Provenance: each value below was estimated by a machine-learned model emulating the named method, and none was calculated or measured. Some random noise has been added.

Surrogate r2SCAN puts the dopant segregation energy (positive if the dopant prefers the semiconductor interior to every interface site) for a single S atom replacing Ge at the plane of contact between NiSi (MnP type) and Ge(111) (remark: an idealized interface) at about -2.9 eV.
With the surrogate r2SCAN functional, the segregation energy (final minus initial energy as the dopant leaves the semiconductor interior for the best interface site) for Mg at a site normally held by Si at the boundary between SiGe(001) and a film of amorphous Ti0.8Si0.2O2 (remark: an idealized interface; a learned potential made the glass) works out to -2.7 eV.
Based on surrogate r2SCAN, the segregation energy per atom (most stable interface position minus a position inside the semiconductor) for a single vanadium interstitial sitting between the Ru film and the Ge(001) surface (remark: an idealized interface) is estimated at -3.07 eV.
Q: What is the surrogate r2SCAN segregation energy (energy change on moving the dopant from inside the semiconductor to its most stable interface site) for ZrSi (FeB type) on Ge(110) with a single F interstitial at the interface (remark: an idealized interface)? A: -1.2 eV.
We report the surrogate r2SCAN interfacial dopant segregation energy for the Ga_Ge substitutional defect in the interfacial region of ZrGe2/Ge(110) (remark: an idealized interface) as about -0.5 eV.
Surrogate r2SCAN interface segregation energy for the Cl_i defect located at the Si(111)/Hf5Si3 (Mn5Si3 type) boundary (remark: an idealized interface): -2.4 eV.
In this work, the interface segregation energy (referenced to the dopant inside the semiconductor, negative if the best interface site attracts it) for one Na atom in an interstitial position at an interface site in the CoSi/Si(111) stack (remark: an idealized interface) at the surrogate r2SCAN level is -2.69 eV.
For one Ni atom in an interstitial position at the interface of Si(001) with an overlayer of Y5Ge3 (remark: an idealized interface), the surrogate r2SCAN interface segregation energy is -0.91 eV.
Based on surrogate r2SCAN, the interfacial segregation energy for an extra Hf atom between lattice sites located at the SiGe(110)/Zr5Ge3 boundary (remark: an idealized interface) is estimated at -2.7 eV.
Method: surrogate r2SCAN; property: segregation energy (best interface site versus semiconductor bulk, negative values favour pile-up); structure: an interface between Er2Pt and Si(001) containing the Se-on-Si substitution (remark: an idealized interface); value: -3.2 eV.
